# A fitted model's guesses for possibly hypothetical materials

formula, symmetry, case, functional, remark, result
Ti₂NbNiIr₂Rh₂(101̄4), R3̄m, -, ML-DFT-r2SCAN, -, surface formation energy 2.35 J/m^2
InPS₄, P2₁/c, "interstitial Ag (Agᵢ), at the defect's most favorable μ limit", ML-r²SCAN+rVV10 with HSE06 band edges, further charges may be stable, E_form (EF at midgap) 0.52 eV
Ag₅SbCl₁₂, P1̄, -, ML-r²SCAN+rVV10, -, estimated VBM–CBM gap 0.03 eV
La3Ag5Sn2, Ibam, -, ML-DFT-r2SCAN, -, bulk modulus 66 GPa
Mo₃Ge on a ZnTe(110) substrate, -, -, ML-r²SCAN with HSE06 band edges, this method failed a lab check, n-SBH 1.10 eV
80SiO₂-14.7MgO-5.3Al₂O₃ glass (mol%), -, -, ML-DFT-r2SCAN, a learned potential made the glass, static dielectric constant ε0 4.82
La6MgSi2, Immm, -, ML-DFT-r2SCAN, -, bulk modulus 37.7 GPa
Ba3Ag6Te2Se4, P21/m, -, ML-r²SCAN+rVV10, without LO-TO splitting, highest Γ-point phonon frequency 186 cm⁻¹
BaSc₂Si₃O₁₀, P2₁/m, "Zr at the Ba position (Zr_Ba), at the defect's most favorable μ limit", ML-r²SCAN with HSE06 band edges, further charges may be stable, E_form (EF at midgap) 0.89 eV
SrCd(CO₃)₂(101̄1), R3̄, -, ML-r²SCAN+U, -, VBM depth below vacuum 6.25 eV
SrV(PO₄)₂(001), C2/m, from the bulk band edges, ML-r²SCAN+U, -, VBM depth below vacuum 4.21 eV
Si₀.₆₂Al₀.₃₈O₀.₉₆₂N₀.₅₆₅ glass, -, -, ML-DFT-r2SCAN, a learned potential made the glass, estimated electronic gap counting tail states 3.58 eV